Rough figures, taken from calculations and perturbed at random.

For the bromine interstitial defect at the interface formed by Si0.75Ge0.25 on the (110) face of silicon (1.19×10¹⁴ cm⁻²) (remark: another sort of site lies lower; the alloy is an ordered stand-in), approximate HSE06 gives the interfacial interstitial energy relative to the main interface site as about 0.01 eV.
Based on approximate r²SCAN+rVV10, the unrelaxed work of separation W_sep for a ZrSiTe contact to single-layer WS2 is estimated at 0.6 J/m².
System: W migration by the vacancy mechanism in NiSi (Pnma, orthorhombic, on Ni's site, paired with a vacancy of Ni); functional: approximate r²SCAN; energy barrier for migration along [0 1 0]: 2.3 eV.
For interstitial F at the In0.5Al0.5As/InP(001) interface (1.43×10¹⁴ cm⁻²), the segregation energy from bulk In0.5Al0.5As expected from approximate r²SCAN is -0.02 eV.
For the Si0.75Ge0.25/Si(001) heterojunction with S on an interfacial Ge or Si site (0.84×10¹⁴ cm⁻²) (remark: the alloy is an ordered stand-in), approximate r²SCAN gives the segregation energy from bulk Si0.75Ge0.25 as 0.0 eV.
For reference, the approximate HSE06 energy barrier for migration along [0 0 1] for migration of the B interstitial in titanium dioxide (TiO2) (#136, rutile, charge state +3) is about 0.75 eV.
In the case of Ca solute in Cu at 550 K, the intergranular segregation free energy from approximate r²SCAN is about -1.20 eV.
With exchange and correlation described by approximate HSE06, the interfacial segregation energy (Si bulk reference) for the Si0.75Ge0.25/Si(001) heterojunction with Sb on an interfacial Ge or Si site (1.69×10¹⁴ cm⁻²) (remark: the alloy is an ordered stand-in) is -0.1 eV.
This section concerns the C_Si–B_Si center in β-silicon nitride, whose double acceptor level (-/2-) above Ev in approximate PBE0 is about 4.9 eV.
The approximate HSE06 + SOC value of the electron barrier from AlAs0.625Sb0.375 into In0.3125Al0.6875As0.9375Sb0.0625 for the AlSb0.375As0.625/In0.3125Al0.6875As0.9375Sb0.0625 heterojunction grown on InP(001) is -0.2 eV.
For migration of the Al interstitial in zirconia (ZrO2) (#14, monoclinic, charge state +3), we find the approximate r²SCAN 3D migration energy Em (upper bound) to be about 2.33 eV.
Going by approximate HSE06, the Em in the (0 0 1) plane for migration of the F interstitial in zinc oxide (ZnO) (#186, wurtzite, charge state -1) should be about 1.2 eV.
As for the Sn3Ni/a-ZrO2 interface (remark: a learned potential made the glass), the unrelaxed work of separation with approximate r²SCAN comes out at 0.68 J/m².
